Rough figures, taken from calculations and perturbed at random

Task: estimate the approximate HSE06 result for a complex of one C atom in place of a host O atom and Al at a site normally held by Ga at nearest-neighbour separation in monoclinic Ga2O3.
Answer: binding energy (positive if they attract) (Al_Ga(0) + C_O(0) → Al_Ga–C_O(0)) -0.25 eV

Q: What does approximate HSE06 give for Cl on S's site next to a vacancy of S in molybdenite (MoS2) (P63/mmc)?
A: The 0/-1 thermodynamic level (from VBM) is 1.04 eV.

Task: estimate the approximate HSE06 result for interstitial H next to interstitial H in monoclinic HfO2 (P21/c).
Answer: equilibrium binding energy at the conduction band's bottom -0.05 eV

Q: What does approximate HSE06 give for Al on the Si sublattice in the first coordination shell of Al occupying one Si site in quartz (SiO2) (P3221)?
A: The (+1/0) level measured from the valence band maximum is -0.35 eV.

Task: estimate the approximate HSE06 result for a complex of Ga at a Sn site and Zn on the Sn site in rutile SnO2 (P42/mnm) (remark: the host may rearrange around Ga_Sn–Zn_Sn(-1)).
Answer: transition level for -1/-2 relative to the VBM 1.53 eV

Task: estimate the approximate HSE06 result for a nearest-neighbor pair of tin substituting for gallium and an As_Ga substitution in ZB GaAs.
Answer: binding energy (positive if they attract) (As_Ga(0) + Sn_Ga(+1) + e⁻ → As_Ga–Sn_Ga(0)) 0.19 eV

Task: estimate the approximate HSE06 result for the Cl_O-Ta_Zr complex in monoclinic ZrO2 (P21/c).
Answer: +1/0 charge-state transition energy above the VBM 4.53 eV

Task: estimate the approximate HSE06 result for a complex of a Ge vacancy and a H_i interstitial in alpha-Ge.
Answer: pair binding energy (v_Ge(-2) + H_i(+1) → v_Ge–H_i(-1)) 2.42 eV

Task: estimate the approximate HSE06 result for O in place of one N atom next to Ti replacing an Al atom in wurtzite AlN.
Answer: thermodynamic +2/+1 level above the valence band 2.63 eV

Q: What does approximate HSE06 give for strontium replacing a hafnium atom next to strontium on the hafnium site in HfZrO4 (Pc) (an ordered alloy) (remark: Sr_Hf–Sr_Hf(-4) can rearrange into a lower defect)?
A: The ε(-2/-4) measured down from the conduction band edge is 3.68 eV.

Task: estimate the approximate HSE06 result for As on N's site next to O on N's site in alpha-GaN.
Answer: binding energy (attraction positive) for As_N(+1) + O_N(+1) → As_N–O_N(+2) -0.24 eV

Q: What does approximate HSE06 give for one Si atom in place of a host La atom next to Si substituting for La in hexagonal La2O3 (P-3m1)?
A: The binding energy evaluated at mid-gap is 0.14 eV.

Task: estimate the approximate HSE06 result for B on the Si sublattice and B substituting for Si on neighbouring sites in hafnon (HfSiO4) (remark: the host may rearrange around B_Si–B_Si(+1); a lower state of B_Si–B_Si(+1) may be missing).
Answer: binding energy of the complex formed via B_Si(0) + B_Si(+1) → B_Si–B_Si(+1) 1.82 eV

Task: estimate the approximate HSE06 result for Si on Ga's site next to a vacancy of In in crystalline InGaZnO4, with Ga and Zn ordered in rows (remark: Si_Ga–v_In can rearrange into a lower defect).
Answer: fixed-charge binding energy (q = -2) 0.98 eV

Q: What does approximate HSE06 give for a nearest-neighbor pair of an extra, interstitial hydrogen atom and an Ag_Si substitution in diamond cubic Si (Fd-3m)?
A: The ε(0/-1) − E_V is 1.08 eV.

Task: estimate the approximate HSE06 result for a Ge_Y substitution in cubic Y2O3 (Ia-3) (remark: some electrons of Ge_Y(-2) may be the host's own; some electrons of Ge_Y(-3) may be the host's own).
Answer: -2/-3 thermodynamic level (from VBM) 5.47 eV

Task: estimate the approximate HSE06 result for the nearest-neighbour pair of the Sc monovacancy and the Si-on-Sc substitution in bixbyite Sc2O3.
Answer: binding energy (positive if they attract) (Si_Sc(+1) + v_Sc(-3) → Si_Sc–v_Sc(-2)) 0.93 eV

Q: What does approximate r2SCAN give for diffusing Pd interstitials carrying total charge 0 in YF3 (orthorhombic)?
A: The migration barrier (along [0 1 0]) is 0.17 eV.

Q: What does approximate HSE06 give for Y_Ga with a neighbouring V_Ga in charge state -3 in GaSb (F-43m) (zinc-blende) (remark: The lowest form's or the saddle's largest moves, in the smaller cell and then in HSE06, add up to over 0.8 Å, so HSE06's value is less sure)?
A: The migration barrier (in all three dimensions) is 2.2 eV.

Q: What does approximate r2SCAN give for the B interstitial, q = +3 in LiTaO3 (R3c) (rhombohedral)?
A: The migration barrier (along [1 2 -1]) is 0.94 eV.

Q: What does approximate HSE06 give for a complex of C in place of one B atom and Si in place of one B atom in c-BN?
A: The binding energy (positive if they attract) (C_B(+1) + Si_B(+1) → C_B–Si_B(+2)) is -0.6 eV.

Task: estimate the approximate HSE06 result for the first-neighbour pair formed by Sn occupying one C site and Sn substituting for C in diamond (remark: Sn_C–Sn_C(-2) may not be converged).
Answer: reaction energy gain for Sn_C(0) + Sn_C(0) + 2 e⁻ → Sn_C–Sn_C(-2) -2.84 eV

Q: What does approximate HSE06 give for Ge substituting for Si paired with Mg substituting for Si in beta-Si3N4 (P63/m) (remark: Ge_Si–Mg_Si(-2) is lower with its parts further apart)?
A: The thermodynamic -1/-2 level above the valence band is 1.57 eV.

Q: What does approximate HSE06 give for one Y atom in place of a host Zr atom with Al on the Si sublattice as its nearest neighbour in zircon-type ZrSiO4?
A: The E(-1/-2) − E_VBM is 1.17 eV.